## rutile-type RuO₂(101) deposited on monoclinic AlNbO₄(001)
ML-r²SCAN+rVV10 results
remark: this method failed a lab check
ideal work of separation: 1.43 J m-2

## trigonal CaMg₂Sb₂(0001) deposited on chalcopyrite CaGeN₂(001)
ML-r²SCAN+rVV10 results
remark: this method failed a lab check
ideal work of separation: 1.65 J m-2

## rhombohedral MgAl₂Se₄(0001) deposited on trigonal MgO₂H₂(0001)
ML-r²SCAN+rVV10 results
remark: this method failed a lab check
ideal work of separation: 0.23 J m-2

## monoclinic Nb₂O₅(100) deposited on trigonal Sb₂Te(0001)
ML-r²SCAN+rVV10 results
remark: this method failed a lab check
ideal work of separation: 0.33 J m-2

## hexagonal LaGa₂(101̄1) deposited on orthorhombic SrGa₂Te₄(010)
ML-r²SCAN+rVV10 results
remark: this method failed a lab check
ideal work of separation: 0.79 J m-2

## Nowotny–Juza LiZnN(110) deposited on cubic MgS(100)
ML-r²SCAN+rVV10 results
remark: this method failed a lab check
ideal work of separation: 1.05 J m-2

## cubic Ar(111) deposited on sillenite-type Bi₁₂SiO₂₀(100)
ML-r²SCAN+rVV10 results
remark: this method failed a lab check
ideal work of separation: 0.12 J m-2

## tetragonal Bi₂O₂Se(112) deposited on TiO₂(101) (P4₂/mnm)
ML-r²SCAN+rVV10 results
remark: this method failed a lab check
ideal work of separation: 0.65 J m-2

## orthorhombic Ca₂Ge(011) deposited on cubic pyrochlore Ca₂Ta₂O₇(110)
ML-r²SCAN+rVV10 results
remark: this method failed a lab check
ideal work of separation: 1.45 J m-2

## body-centered cubic Nb(110) deposited on face-centered cubic Pt(111)
ML-r²SCAN+rVV10 results
remark: this method failed a lab check
ideal work of separation: 5.77 J m-2

## monoclinic CuAl(001) deposited on rhombohedral KLaTe₂(011̄2)
ML-r²SCAN+rVV10 results
remark: this method failed a lab check
ideal work of separation: 0.93 J m-2

## hexagonal Zr₅Ge₃(0001) deposited on tetragonal PtS(101)
ML-r²SCAN+rVV10 results
remark: this method failed a lab check
ideal work of separation: 3.38 J m-2

## Fm-3m Na2O(111) on I-4 ZnGa2Se4(100)
ML-r²SCAN+rVV10 results
remark: this method failed a lab check
ideal work of separation: 0.26 J m-2

## Fd-3m MgCu2(100) on P-4m2 InGaAs2(001) [zincblende (100)]
ML-r²SCAN+rVV10 results
remark: this method failed a lab check
ideal work of separation: 1.76 J m-2

## Pmn21 Cu2HgSiSe4(010) on Fm-3m VN(100)
ML-r²SCAN+rVV10 results
remark: this method failed a lab check
ideal work of separation: 0.66 J m-2

## A15 Nb₃Au(111) deposited on trigonal CdAs₂O₆(101̄0), coincidence cell 2
ML-r²SCAN+rVV10 results
remark: this method failed a lab check
ideal work of separation: 4.60 J m-2